{"formula": "amorphous 59.4ZrO₂-29Y₂O₃-11.6BaO (mol%)", "xc": "ML-r2SCAN with HSE06's shift", "remark": "a learned potential made the glass; this method failed a lab check", "predicted Tauc gap [eV]": 5.3}